Estimated by a model fitted to DFT

The C-K pair (C_{S}–K_{i}) in 2H-molybdenum disulfide (P63/mmc, hexagonal) was studied in ML-predicted hybrid DFT (HSE06) (remark: shallow levels aren't counted), where its (−/0) CTL above the VBM equals 0.84 eV.